Values estimated by a neural network for real and hypothetical materials (not simulated directly):

ML-r2SCAN run on tetragonal spinel CoV2O4 finished: vibrational free energy (600 K) = -31 meV/atom